formula & symmetry & case & method & remark & result \\
\hline
ZrO$_{2}$ with an AlSi$_{3}$ metal gate & - & - & ML-r2SCAN meta-GGA & a learned potential made the glass; this method failed a lab check & effective work function 3.67 eV \\
ScV$_{7}$B$_{24}$Mo$_{4}$ & P6$_{3}$mc & - & ML-r2SCAN meta-GGA & - & plasma frequency 3.61 eV \\
Ba4Al8Si7Ge & P-3m1 & - & ML-r2SCAN meta-GGA & - & mean linear thermal expansion at 300 K 11.3 ppm/K \\
GaAs$_{0.5}$Sb$_{0.5}$/In$_{0.3125}$Al$_{0.0625}$Ga$_{0.625}$As$_{0.8125}$P$_{0.1875}$ heterostructure (substrate: InP(110)) & - & - & ML-HSE06 + spin-orbit coupling & this method failed a lab check & hole barrier from the first layer into the second 0.40 eV \\
Hg$_{2}$LiPO$_{4}$ & Pbam & - & ML-r2SCAN meta-GGA & - & mean electron effective mass 0.44 m_e \\
iron aluminum hydride (Fe$_{3}$AlH) & Pm$\bar{3}$m & - & ML-DFT (PBEsol) & - & phonon-limited resistivity at 300 K 28.2 μΩ cm \\
barium tantalum nitride (BaTa$_{2}$N$_{4}$) & Cmcm & - & ML-r2SCAN meta-GGA & - & mean electron effective mass 0.54 m_e \\
intermetallic BaRhAu$_{4}$ & Pmma & interstitial gold (Au$_{i}$) diffusion, path: the easiest & ML-r2SCAN on a learned potential's paths & - & migration barrier 0.33 eV \\